{"formula": "In2Cu4Ag2TeP3Se7", "sg": "C2, #5", "xc": "ML-r2SCAN+rVV10", "electron effective mass m* [m_e]": 0.230}
{"formula": "SrLa3CuGaO8", "sg": "I-4, #82", "xc": "ML-r²SCAN", "electron effective mass m* [m_e]": 5.1}
{"formula": "LiRa3NbO6", "sg": "Aem2, #39", "xc": "ML-r²SCAN", "electron effective mass m* [m_e]": 0.96}
{"formula": "Li5MgVNiAs4", "sg": "I222", "xc": "ML-r2SCAN+rVV10", "electron effective mass m* [m_e]": 1.56}